{"formula": "Ca4CuP3", "sg": "P63/mmc", "case": "interstitial Ca", "xc": "ML-HSE", "remark": "further charges may be stable", "(+/0) defect level above the top of the valence band [eV]": 1.00}
{"formula": "InAl3O6", "sg": "P-1", "case": "interstitial H", "xc": "ML-DD-RSH-CAM", "remark": "further charges may be stable", "(+/0) defect level above the top of the valence band [eV]": 5.93}
{"formula": "In7AlP8", "sg": "F-43m, No. 216", "case": "P vacancy (V_P)", "xc": "ML-DD-RSH-CAM", "remark": "further charges may be stable", "(+/0) defect level above the top of the valence band [eV]": 1.20}
{"formula": "nickel carbodiimide (NiCN2)", "sg": "P6_3/mmc, No. 194", "case": "N self-interstitial (N_i)", "xc": "ML-r²SCAN with HSE06 band edges", "remark": "further charges may be stable", "(+/0) defect level above the top of the valence band [eV]": 0.57}
{"formula": "MgZr2O5", "sg": "C2/c", "case": "P on O's site", "xc": "ML-HSE", "remark": "further charges may be stable", "(+/0) defect level above the top of the valence band [eV]": 3.27}
{"formula": "Sm3GaS6", "sg": "Cmc2_1, No. 36", "case": "S self-interstitial (S_i)", "xc": "ML-HSE", "remark": "further charges may be stable; 4f levels left out", "(+/0) defect level above the top of the valence band [eV]": 0.61}
{"formula": "orthorhombic bismuth tantalate", "case": "W substitutional on Ta (W_Ta)", "xc": "ML-r²SCAN with HSE06 band edges", "remark": "further charges may be stable", "(+/0) defect level above the top of the valence band [eV]": 3.54}
{"formula": "zinc gallate (ZnGa2O4)", "sg": "Imma, No. 74", "case": "F substitutional on O (F_O)", "xc": "ML-HSE", "remark": "further charges may be stable", "(+/0) defect level above the top of the valence band [eV]": 3.38}
{"formula": "Ag3Au3Ge10P12", "sg": "R3m, No. 160", "case": "P self-interstitial (P_i)", "xc": "ML-HSE", "remark": "further charges may be stable", "(+/0) defect level above the top of the valence band [eV]": 0.41}
{"formula": "magnesium metagermanate (MgGeO3)", "sg": "R3c, No. 161", "case": "Cr substitutional on Mg (Cr_Mg)", "xc": "ML-HSE", "remark": "further charges may be stable", "(+/0) defect level above the top of the valence band [eV]": 3.90}
{"formula": "BaSi2O2N2", "sg": "Pbcn, No. 60", "case": "Cr substitutional on Si (Cr_Si)", "xc": "ML-r²SCAN with HSE06 band edges", "remark": "further charges may be stable", "(+/0) defect level above the top of the valence band [eV]": 1.63}
{"formula": "MgCdZn2Se4", "sg": "I-42m, No. 121", "case": "Al substitutional on Mg (Al_Mg)", "xc": "ML-r²SCAN+rVV10 with HSE06 band edges", "remark": "further charges may be stable", "(+/0) defect level above the top of the valence band [eV]": 2.42}
{"formula": "Ga2O3", "sg": "C2/m", "case": "interstitial Cu", "xc": "ML-HSE", "remark": "further charges may be stable", "(+/0) defect level above the top of the valence band [eV]": 4.08}
{"formula": "ZnIn2Se2S2", "sg": "P1", "case": "Fe on Zn's site", "xc": "ML-r²SCAN+rVV10 with HSE06 band edges", "remark": "further charges may be stable", "(+/0) defect level above the top of the valence band [eV]": 0.77}
{"formula": "Ba4PdP2", "sg": "I-42d", "case": "Ba vacancy", "xc": "ML-r²SCAN with HSE06 band edges", "remark": "further charges may be stable", "(+/0) defect level above the top of the valence band [eV]": 0.18}
{"formula": "yttria (Y2O3)", "sg": "R-3c, No. 167", "case": "H in an interstitial position (H_i)", "xc": "ML-HSE", "remark": "further charges may be stable", "(+/0) defect level above the top of the valence band [eV]": 4.06}
{"formula": "BeAu2F8", "sg": "P2_1/c, No. 14", "case": "Au-on-Be antisite defect (Au_Be)", "xc": "ML-HSE", "remark": "further charges may be stable", "(+/0) defect level above the top of the valence band [eV]": 0.96}
{"formula": "MgZn7Te8", "sg": "F-43m, No. 216", "case": "Zn-on-Te antisite defect (Zn_Te)", "xc": "ML-DD-RSH-CAM", "remark": "further charges may be stable", "(+/0) defect level above the top of the valence band [eV]": 1.34}
{"formula": "Be2BiInSe5", "sg": "Cmc21", "case": "Bi on Be's site", "xc": "ML-r²SCAN+rVV10 with HSE06 band edges", "remark": "further charges may be stable", "(+/0) defect level above the top of the valence band [eV]": 1.57}
{"formula": "K2Hg2IrO6", "sg": "P2_1, No. 4", "case": "F substitutional on O (F_O)", "xc": "ML-r²SCAN with HSE06 band edges", "remark": "further charges may be stable", "(+/0) defect level above the top of the valence band [eV]": 1.32}
{"formula": "Cs2PbTe2", "sg": "P-1, No. 2", "case": "S substitutional on Te (S_Te)", "xc": "ML-HSE", "remark": "further charges may be stable", "(+/0) defect level above the top of the valence band [eV]": 0.09}
{"formula": "Sr4CaO5", "sg": "I4/m, No. 87", "case": "Ba substitutional on Sr (Ba_Sr)", "xc": "ML-DD-RSH-CAM", "remark": "further charges may be stable", "(+/0) defect level above the top of the valence band [eV]": 1.39}
{"formula": "strontium dialuminate (SrAl4O7)", "sg": "C2/c, No. 15", "case": "Ho substitutional on Sr (Ho_Sr)", "xc": "ML-r²SCAN with HSE06 band edges", "remark": "further charges may be stable; 4f levels left out", "(+/0) defect level above the top of the valence band [eV]": 5.24}
{"formula": "SrSiO3", "sg": "Pnma", "case": "Bi on Sr's site", "xc": "ML-r²SCAN with HSE06 band edges", "remark": "further charges may be stable", "(+/0) defect level above the top of the valence band [eV]": 4.57}